1. iron diarsenide (FeAs2) in No. 58, O-on-As substitution (O_As), defect formation energy minimized over growth conditions: ML-r2SCAN with HSE06 band edges (remark: further charges may be stable) formation energy with Fermi level in mid gap 2.5 eV
2. Zr3TiO8 in P-1, Zr vacancy, in the growth that favours it most: ML-r2SCAN with HSE06 band edges (remark: further charges may be stable) formation energy with Fermi level in mid gap 3.9 eV